# Surrogate-model predictions for real and hypothetical materials

compound & symmetry & system & method & E$_{m}$ [eV] \\
\hline
orthorhombic Ca$_{2}$Cu$_{3}$O$_{5}$ & Cmmm & calcium vacancy hopping, ion charge: 2, path: the easiest & ML-r2SCAN on a learned potential's paths & 1.89 \\
monoclinic Na$_{2}$SeS$_{3}$ & P2$_{1}$/c & sodium vacancy hopping, ion charge: 1, path: the easiest & ML-HSE06 on a learned potential's paths & 0.46 \\
orthorhombic Y$_{3}$BSe$_{6}$ & Cmc2$_{1}$ & yttrium vacancy hopping, ion charge: 3, path: the easiest & ML-r2SCAN on a learned potential's paths & 1.15 \\
monoclinic Ce$_{9}$Hf$_{5}$Ti$_{6}$S$_{16}$O$_{24}$ & C2/c & oxygen vacancy hopping, ion charge: -2, path: the easiest & ML-HSE06 on a learned potential's paths & 0.97 \\